Surrogate-model predictions

Compound & Space group & System & Theory & Result \\
\hline
wurtzite aluminium nitride & #186 & $\mathrm{Li_{Al}}$–$\mathrm{N_{i}}$ pair & estimated hybrid DFT (HSE06) & binding energy E$_{b}$ ($\mathrm{Li_{Al}}$′′ + $\mathrm{N_{i}}$′ → ($\mathrm{Li_{Al}}$-$\mathrm{N_{i}}$)′′′, energy released on pairing) -0.77 eV \\
bixbyite indium sesquioxide & - & $\mathrm{Y_{In}}$–$\mathrm{V_{In}}$ pair & ML-estimated hybrid DFT (HSE06) & binding energy E$_{b}$ (neutral defects, energy released on pairing) 0.33 eV \\